Estimates from a network trained on simulations for materials that may not exist (not simulated directly)

Calculations on MoGa2NiO6 (space group C2/c, no. 15) with ML-r²SCAN+U yield an electron effective mass m* of 11.3 mₑ. Calculations on the ZnMg2Sr3Se3S3 (01-1) surface (space group P-1, no. 2) (from the bulk band edges) with ML-HSE06 hybrid DFT yield a valence band maximum below the vacuum level of 5.26 eV. With ML-r2SCAN meta-GGA, we obtain for Zn3Cu9Y (space group C2/m, no. 12) a heat of formation of -0.14 eV/atom. Calculations on the scandium nitride (100) surface (space group Fm-3m, no. 225) (from the bulk band edges) with ML-HSE06 hybrid DFT yield a valence band maximum below the vacuum level of 4.15 eV. With ML-r2SCAN meta-GGA, we obtain for the interface between Tc3Ca and amorphous Al2O3 (remark: a learned potential made the glass) a work of separation W_sep without relaxation of 2.22 J/m². With ML-r2SCAN meta-GGA, we obtain for the Ga6La2Sr (30-32) surface (space group P6/mmm, no. 191) a surface energy of 1.04 J/m². Calculations on Sb3Al on amorphous HfO2 with ML-r2SCAN meta-GGA (remark: a learned potential made the glass) yield a work of separation W_sep without relaxation of 1.36 J/m². With ML-r²SCAN+rVV10, we obtain for La5S6 (space group C2/m, no. 12) an incompressibility of 70 GPa. With ML-r²SCAN+rVV10, we obtain for amorphous La86Al8Hf6 oxynitride with 10% N (remark: a learned potential made the glass) a formation energy relative to the pure elements of -3.41 eV/atom. Calculations on SnTi2Al2Si2O13 (space group P312, no. 149) with ML-r2SCAN meta-GGA yield a G of 91 GPa. With ML-r2SCAN meta-GGA, we obtain for amorphous tin tungsten indium oxide (Sn0.54W0.38In0.08O2.34) (remark: a learned potential made the glass) a static relative permittivity of 13.0. Calculations on a LaZn5 contact on AlN(000-1) with ML-r²SCAN with HSE06 band edges (remark: this method failed a lab check) yield an n-SBH of 2.91 eV.